Surrogate-model predictions

With ML-estimated HSE06, we obtain for substitutional W on the Ga sublattice paired with a Zn_Ga substitution in wurtzite GaN a binding energy (positive if they attract) (W_Ga(+3) + Zn_Ga(-1) → W_Ga–Zn_Ga(+2)) of 1.42 eV.

With surrogate HSE06, we obtain for the O_Sc-Y_Sc pair in cubic Sc2O3 (Ia-3) (remark: shallow levels aren't counted) a -3/-4 ionization level above the VBM of 5.23 eV.

With estimated HSE06, we obtain for the As_O-F_O pair in monoclinic HfO2 (P21/c) a binding energy for As_O(+3) + F_O(+1) → As_O–F_O(+4) of -0.3 eV.

With ML-HSE06, we obtain for the Hf_Ge-Sr_Ge complex in quartz-type GeO2 an energy released by the reaction Hf_Ge(0) + Sr_Ge(0) → Hf_Ge–Sr_Ge(0) of 0.91 eV.